Estimates for ideal, clean interfaces

surrogate r²SCAN+rVV10 gives Cd(0001) on Mo2N(101) (anti-anatase structure) (remark: this method has passed no lab check, and failed one on pairs that react) a work of separation W$_{sep}$ of 1.77 J/m^2. surrogate r²SCAN+rVV10 predicts that an orthorhombic Pt$_{3}$Ge$_{2}$(101)/cubic LuRh$_{2}$(100) junction has a work of separation W$_{sep}$ of 3.45 J/m^2. surrogate r²SCAN+rVV10 gives a chalcopyrite CaGeN$_{2}$(001)/hexagonal magnesium telluride (11-20) junction a work of separation W$_{sep}$ of 1.39 J/m^2. surrogate r²SCAN+rVV10 predicts that an α-Po(100)/hexagonal beryllium(0001) junction has a work of separation W$_{sep}$ of 0.75 J/m^2. surrogate r²SCAN+rVV10 predicts that a cubic thorium mononitride (100)/fcc platinum(100) junction has a work of separation W$_{sep}$ of 4.14 J/m^2. surrogate r²SCAN+rVV10 predicts that a cubic V$_{3}$Sn(100)/cubic scandium trialuminide (111) junction has a work of separation W$_{sep}$ of 2.84 J/m^2. surrogate r²SCAN+rVV10 gives a hexagonal Pd$_{2}$Ge(11-21)/rhombohedral CuRhO$_{2}$(10-14) junction (remark: this method failed a lab check: work of separation) a work of separation W$_{sep}$ of 1.86 J/m^2. surrogate r²SCAN+rVV10 gives a D022 NbGa$_{3}$(112)/hexagonal Mo$_{2}$GaC(0001) junction a work of separation W$_{sep}$ of 4.39 J/m^2.